{"formula": "Ra2LuPaNbO8", "sg": "Fm-3m, cubic", "xc": "ML-r2SCAN shifted to the HSE06 gap", "refractive index at long wavelengths": 2.3}
{"formula": "Ca2Cu2TiI5", "sg": "C2/m, monoclinic", "xc": "ML-r2SCAN shifted to the HSE06 gap", "refractive index at long wavelengths": 2.2}
{"formula": "melilite-type Er2Be2SiO7", "xc": "ML-r2SCAN shifted to the HSE06 gap", "refractive index at long wavelengths": 1.8}
{"formula": "La(NO3)3", "sg": "P21/c", "xc": "ML-r2SCAN+rVV10 shifted to the HSE06 gap", "refractive index at long wavelengths": 1.7}
{"formula": "Cs2GeB4S9", "sg": "C2, monoclinic", "xc": "ML-r2SCAN+rVV10 shifted to the HSE06 gap", "refractive index at long wavelengths": 2.1}
{"formula": "Cs2RbRhCl6", "sg": "Fm-3m, cubic", "xc": "ML-r2SCAN+rVV10 shifted to the HSE06 gap", "refractive index at long wavelengths": 1.7}
{"formula": "CuNi3Sn4O12", "sg": "I-42m, tetragonal", "xc": "ML-r2SCAN+rVV10 shifted to the HSE06 gap", "refractive index at long wavelengths": 2.0}
{"formula": "In2Sn3S3", "sg": "Cc, monoclinic", "xc": "ML-r2SCAN shifted to the HSE06 gap", "refractive index at long wavelengths": 3.6}